# A fitted model's guesses for real and hypothetical materials

With ML-r2SCAN, we obtain for the (100) surface of K2GeTe5 (I4/mcm) an ionisation energy of 4.98 eV.
With ML-r2SCAN+rVV10, we obtain for the (0001) surface of Ga2GeSe4 (R-3m) an ionisation energy of 5.07 eV.
Calculations on a (310)-oriented GeS2 surface (#229) with ML-r2SCAN yield an ionisation energy of 6.08 eV.
Calculations on a (10-1)-oriented Na4Ga8Nb3VN16 surface (#4) with ML-r2SCAN yield an ionisation energy of 4.35 eV.
Calculations on a (0001)-oriented BaIn2Se4 surface (#166) with ML-r2SCAN+rVV10 yield an ionisation energy of 5.42 eV.
Calculations on a (10-14)-oriented EuGaO3 surface (#167) with ML-r2SCAN+rVV10 yield an ionisation energy of 6.15 eV.
Calculations on a (010)-oriented Mg4NiMn3O8 surface (#12) with ML-r2SCAN yield an ionisation energy of 3.43 eV.
Calculations on the (100) surface of K14BeAg7H23 (Cmce) with ML-r2SCAN yield an ionisation energy of 3.71 eV.
Calculations on a (001)-oriented SnBrF surface (#62) with ML-r2SCAN+rVV10 yield an ionisation energy of 6.55 eV.
Calculations on a (001)-oriented Bi2CuSbO4(TeO3)2 surface (#2) with ML-r2SCAN yield an ionisation energy of 4.36 eV.
With ML-r2SCAN+rVV10, we obtain for a (010)-oriented RbSmMgTe3 surface (#63) (remark: 4f levels left out) an ionisation energy of 3.60 eV.
Calculations on a (1-10)-oriented BaP8 surface (#2) with ML-r2SCAN yield an ionisation energy of 4.25 eV.